ML-r2SCAN+rVV10 with HSE06 band edges predicts that tetragonal NdOBr(001) covered by orthorhombic IrGe(001) (remark: this method failed a lab check; 4f levels left out) has an electron barrier of 2.0 eV.
ML-r2SCAN+rVV10 with HSE06 band edges gives tetragonal Ga$_2$AsP(001) [zincblende (100)] covered by MgCu2-type NdPt$_2$(110) (remark: this method failed a lab check; 4f levels left out) an electron barrier of 1.1 eV.
ML-r2SCAN+rVV10 with HSE06 band edges gives trigonal BaMg$_2$As$_2$(0001) covered by rhombohedral Sb(0001), coincidence cell 2 (remark: this method failed a lab check) an electron barrier of 1.2 eV.
ML-r2SCAN+rVV10 with HSE06 band edges gives Fm-3m TiN(100) on Fm-3m Li2Se(111), fit 4 (remark: this method failed a lab check) an electron barrier of 1.3 eV.
ML-r2SCAN+rVV10 with HSE06 band edges predicts that Im-3m W(110) on I-42d MgSiAs2(100), fit 2 (remark: this method failed a lab check) has an electron barrier of 1.0 eV.
ML-r2SCAN+rVV10 with HSE06 band edges gives orthorhombic CaNb$_2$O$_4$(010) covered by cubic FeCo(110) (remark: this method failed a lab check) an electron barrier of 2.1 eV.
ML-r2SCAN+rVV10 with HSE06 band edges predicts that anosovite-type Ta$_3$N$_5$(001) covered by hexagonal WN(10-10) (remark: this method failed a lab check) has an electron barrier of 0.6 eV.
ML-r2SCAN+rVV10 with HSE06 band edges gives trigonal MgBe$_2$N$_2$(0001) covered by hexagonal MgB$_2$(0001), coincidence cell 4 (remark: this method failed a lab check) an electron barrier of 3.8 eV.
ML-r2SCAN+rVV10 with HSE06 band edges gives monoclinic GeS$_2$(001) covered by cubic CoGa(110) (remark: this method failed a lab check) an electron barrier of 1.3 eV.
ML-r2SCAN+rVV10 with HSE06 band edges gives cubic MgS(100) covered by rhombohedral LiPb(11-20) (remark: this method failed a lab check) an electron barrier of 1.2 eV.
ML-r2SCAN+rVV10 with HSE06 band edges gives hexagonal MoS$_2$(0001) covered by hexagonal WN(10-12) (remark: this method failed a lab check) an electron barrier of 0.6 eV.
ML-r2SCAN+rVV10 with HSE06 band edges gives orthorhombic KO(110) covered by hexagonal Ti(10-10) (remark: this method failed a lab check) an electron barrier of 1.6 eV.
ML-r2SCAN+rVV10 with HSE06 band edges predicts that monoclinic Nb$_2$O$_5$(100) covered by body-centered cubic V(110) (remark: this method failed a lab check) has an electron barrier of 0.3 eV.
ML-r2SCAN+rVV10 with HSE06 band edges predicts that R-3m Ti5Al2C3(0001) on C2221 Y3TaO7(110) (remark: this method failed a lab check) has an electron barrier of 0.5 eV.
ML-r2SCAN+rVV10 with HSE06 band edges gives Fd-3m TiW(100) [bcc (100)] on P42/mnm RuIn3(001) (remark: this method failed a lab check) an electron barrier of 0.3 eV.
ML-r2SCAN+rVV10 with HSE06 band edges gives cubic PbF$_2$(111) covered by hexagonal Dy(10-10) (remark: this method failed a lab check; 4f levels left out) an electron barrier of 1.5 eV.